These calculated values have been blurred a little, so none is exact

Crystal, Space group, System, Functional, Remark, Result
m-HfO2, -, pair made of zirconium incorporated on the hafnium sublattice and a missing oxygen atom, approximate HSE06, -, (+/2+) defect level above the top of the valence band 4.11 eV
4H-SiC, #186, "interstitial vanadium diffusion, neutral, unpaired electrons: 1", approximate r2SCAN, "The lowest form's or the saddle's largest moves, in the smaller cell and then in HSE06, add up to over 0.8 Å, so HSE06's value is less sure", migration barrier in the (0 0 1) plane 3.1 eV
α-Al2O3, #167, pair made of germanium incorporated on the aluminum sublattice and a missing aluminum atom, approximate HSE06, Ge_Al–v_Al(+2) can rearrange into a lower defect; the host may rearrange around Ge_Al–v_Al(+2); Ge_Al–v_Al can rearrange into a lower defect, (+/2+) defect level above the top of the valence band 0.56 eV
diamond cubic Si, -, pair made of aluminum at a substitutional site and boron at a substitutional site, approximate HSE06, Al_Si–B_Si(0) may not be converged, (−/0) defect level above the top of the valence band 0.12 eV
HfZrO4, Pc, "Ti on Hf's site next to interstitial H, an ordered alloy", approximate HSE06, -, (0/+) defect level above the top of the valence band 3.4 eV